Estimated by a model fitted to DFT

rhombohedral RbLaSe2(10-14)/monoclinic lanthanum tantalate (001) junction by estimated r²SCAN+rVV10 => work of interfacial separation 0.65 J m⁻²
fcc copper(111)/trigonal titanium disulfide (0001) junction by estimated r²SCAN+rVV10 (remark: this method failed a lab check: work of separation) => work of interfacial separation 1.57 J m⁻²
Cu3Au(111) bonded to Sr-terminated orthorhombic perovskite-type strontium zirconate (010) by estimated r²SCAN+rVV10 (remark: this method failed a lab check: a work of adhesion's change between two substrates) => work of separation (WoS) 0.95 J m⁻²
tetragonal Mo5Ge3(101)/cubic TiIr3(111) junction by estimated r²SCAN+rVV10 => work of interfacial separation 4.63 J m⁻²
tetragonal tantalum dioxide (110)/tetragonal HfSiS(001) junction by estimated r²SCAN+rVV10 => work of interfacial separation 0.7 J m⁻²
rhombohedral RbSmO2(10-11)/tetragonal Sr4As2O(001) junction by estimated r²SCAN+rVV10 => work of interfacial separation 0.33 J m⁻²
tetragonal barium molybdate (001)/chalcopyrite CaGeN2(001) junction by estimated r²SCAN+rVV10 => work of interfacial separation 1.78 J m⁻²
D03 triiron silicide (111)/cubic germanium(111) junction by estimated r²SCAN+rVV10 (remark: this method failed a lab check: work of separation) => work of interfacial separation 3.18 J m⁻²
cerium(001) bonded to CrB-type vanadium monoboride (111) by estimated r²SCAN+rVV10 (remark: this method has passed no lab check, and failed one on pairs that react) => work of separation (WoS) 3.33 J m⁻²
cubic scandium antimonide (100)/cubic ScNiSb(100) junction by estimated r²SCAN+rVV10 (remark: this method failed a lab check: work of separation) => work of interfacial separation 2.37 J m⁻²
cubic SrMg(110)/tetragonal silver aluminum sulfide (101) junction by estimated r²SCAN+rVV10 (remark: this method failed a lab check: work of separation) => work of interfacial separation 1.46 J m⁻²
hexagonal Nb2AlC(10-10)/β-DyH2(111) junction by estimated r²SCAN+rVV10 => work of interfacial separation 1.68 J m⁻²